{"compound": "Ca3Pt2Ga3", "space_group": "Cmcm, No. 63", "method": "ML-DFT (r2SCAN)", "worst-axis resistivity scaling figure of merit ρ0 × λ [×10⁻¹⁶ Ω m²]": 41.3}